Properties predicted by machine learning for materials that may not exist

Na8Zr4Ti6Ge6O35Te in C2; ML-DFT-r2SCAN; formation enthalpy -2.7 eV/atom